Machine-learning estimates, not calculations

| compound | theory | remark | result |
|---|---|---|---|
| Al3Sc(111)–Li3PO4(110) interface | estimated r2SCAN+rVV10 | this method failed a lab check: a work of adhesion's change between two substrates | separation work 0.61 J/m² |
| F-43m SiC(110) on Fm-3m Xe(111) | estimated r2SCAN+rVV10 | - | ideal work of separation (W_sep) 0.25 J/m² |